Estimates from a network trained on simulations for real and hypothetical materials (not first-principles results)

| compound | space group | method | remark | result |
|---|---|---|---|---|
| AlGa₂Co₃ | P4/mmm | ML-r2SCAN meta-GGA | - | intraband plasma frequency 4.10 eV |
| NiO(100) (Fm3̄m)/MoB₂(101̄4) (R3̄m) interface | - | ML-r2SCAN+rVV10 | this method failed a lab check | ideal work of separation 2.11 J/m^2 |